Machine-learning estimates, not calculations

With ML-estimated HSE06, we obtain for vacancy-assisted diffusion of substitutional titanium on zinc sites in ZnTe (space group F-43m) (zinc-blende, q=0) a migration barrier of 1.56 eV.
With ML-estimated r²SCAN, we obtain for N migration by the vacancy mechanism in ZnO (space group P63mc) (wurtzite, on O's site, paired with a vacancy of O, charge +3) a migration barrier of 1.42 eV.